Rough figures, taken from calculations and perturbed at random

Formula; Symmetry; System; Theory; Remark; Result
cubic In2O3; -; zinc replacing indium paired with hafnium replacing indium; approximate HSE06; the host may rearrange around Zn_In(+1); binding energy (positive if they attract) (Fermi level at the host's own trapped hole's level) -0.38 eV
monoclinic HfO2; P21/c; silicon replacing hafnium paired with calcium replacing hafnium; approximate HSE06; "the host may rearrange around Ca_Hf–Si_Hf(0); the host may rearrange around Ca_Hf(0)"; binding energy (positive if they attract) (between neutral defects) 1.29 eV
β-Ga2O3; C2/m; Mg on Ga's site next to Mg on Ga's site; approximate HSE06; -; transition level above valence band (-1/-2) 1.77 eV
fluorite CaF2; -; hydrogen interstitial paired with a vacant calcium site; approximate HSE06; "the host may rearrange around v_Ca–H_i(+1); the host may rearrange around v_Ca(0)"; binding energy (positive if they attract) (v_Ca(0) + H_i(+1) → v_Ca–H_i(+1)) 1.23 eV